A fitted model's guesses for real and hypothetical materials (not first-principles results):

orthorhombic SrCaAg2S4O16 in Pmn21 was studied in ML-r2SCAN, where its energy of formation equals -1.67 eV/atom.
amorphous Al70Sb13Se17 (at.%) was studied in ML-r2SCAN+rVV10 (remark: a learned potential made the glass), where its Young's modulus equals 68 GPa.
Within ML-r2SCAN+rVV10, the monolayer ZrSe2/NbS2 interface is found to have a unrelaxed work of separation of 0.27 J/m².
SrZr0.75Ti0.25O3/Ba0.5Pb0.5HfO3 on SrTiO3(001) was studied in an ML model of a dielectric-dependent hybrid + SOC (remark: this method failed a lab check), where its hole barrier from the first layer into the second equals -0.84 eV.
tetragonal La-Sc-Pt-Zn compound LaSc2Pt4Zn in P42nm was studied in ML-r2SCAN, where its plasma frequency equals 4.05 eV.
monoclinic Hg16Cd16O31S in Cm was studied in ML-HSE06, where its estimated band gap equals 1.66 eV.
amorphous Si56Y38La6 oxide was studied in ML-HSE06 (remark: a learned potential made the glass), where its estimated gap with tail states equals 5.78 eV.
Within ML-r2SCAN+rVV10, orthorhombic Sc5Sb2Te2 in Cmce is found to have a shear modulus of 37.4 GPa.